Surrogate-model predictions for known or invented materials (not calculations):

We ran ML-r2SCAN+U on Na₃Cr₃SnO₈ [R3̄m] and found that its effective mass of electrons is 1.49 m0.

When the BaAgSb(101̄2) (P6₃/mmc)/MoSe₂(0001) (P6₃/mmc) heterojunction is calculated with ML-r2SCAN+rVV10 with HSE06 band edges, the valence band offset ΔEv (positive if lower in MoSe₂) is 1.31 eV.